Estimates, from a fitted model

# ML-estimated hardness [GPa]; ML-estimated Debye temperature θ_D [K]; ML-estimated thermal conductivity [W/(m K)]; ML-estimated formation enthalpy [eV/atom]; ML-estimated fusion temperature [kelvins]
ZnInCrTe4 (space group I-4) 2.11 184 1.3 -0.43 1068
Cu0.2Fe0.8 2.79 384 52 0.08 1412
NbCoC2 15.8 654 21 -0.27 2053
Pd0.99Zn0.01GeRh 4.72 288 11 -0.53 1413
Na3Gd3B4O12 5.5 398 2.2 -3.0 1471
Eu3HoCu4GeB3 5.2 266 7.8 -0.37 1323
CrFeCuNi (space group Fm-3m) 2.11 398 25 0.03 1326
Pt0.6C0.4 7.8 245 23 0.25 1369